# ML estimates for possibly hypothetical materials (not first-principles results)

Task: estimate the ML-r²SCAN+rVV10 result for Fm-3m LiBr(100) on Fm-3m CaO(100).
Answer: shortest nearest-neighbor distance across the interface 1.9 Å

Q: What does ML-r²SCAN+rVV10 give for P41212 SiO2(001) on I4/mmm Ca4Sb2O(001)?
A: The shortest nearest-neighbor distance across the interface is 2.2 Å.